Surrogate-model predictions

{"compound": "alpha-quartz SiO2", "space_group": "P3221", "system": "complex of a single S atom replacing O and an extra Fe atom between lattice sites at nearest-neighbour separation", "method": "ML-HSE06", "remark": "shallow levels aren't counted", "ε(+2/+1) − E_V [eV]": 1.7}
{"compound": "β-Ga2O3", "system": "H interstitial, q = -1", "method": "estimated r2SCAN", "hopping barrier for long-range diffusion [eV]": 1}
{"compound": "3C-SiC", "system": "+1 state of In in interstitial configuration", "method": "estimated HSE06", "rate-limiting migration barrier [eV]": 2.09}
{"compound": "HfO2", "space_group": "Pca21", "system": "extra K atom between lattice sites immediately neighbouring substitutional W on the Hf site", "method": "surrogate HSE06", "pair binding energy for a Fermi level at mid-gap [eV]": 0.16}